Surrogate-model predictions for possibly hypothetical materials

Calculations on CdS0.6875Se0.3125/AlAs0.1875Sb0.8125, (001) orientation, at the in-plane lattice constant of GaP0.0625Sb0.9375 with ML-HSE06 + spin-orbit coupling (remark: this method failed a lab check) yield a valence band lineup (CdS0.6875Se0.3125 measured from AlAs0.1875Sb0.8125) of -1.34 eV.

With ML-r²SCAN, we obtain for Ta11IrSi24 in C2 a formation enthalpy of -0.42 eV atom⁻¹.